# Neural-network predictions for possibly hypothetical materials

Within ML-r²SCAN+rVV10, the CoAl(110)/ζ-Fe2N-structured Mo2C(110) interface (remark: this method failed a lab check) is found to have an ideal work of separation of 3.79 J/m2. Within ML-r²SCAN, In and Y on each other's sites in YPt2In (space group Fm-3m) (charge: 0) is found to have a formation energy of a pair of neighbouring anti-site defects of 0.90 eV. Within ML-r²SCAN, Sn–Mg–O glass (28.1 at.% Sn, 7.9 at.% Mg and 64 at.% O) (remark: a learned potential made the glass) is found to have an ε_s of 14.0. Within ML-r²SCAN, MnNiIr6 (space group P4/mmm) is found to have a G-modulus of 177 GPa.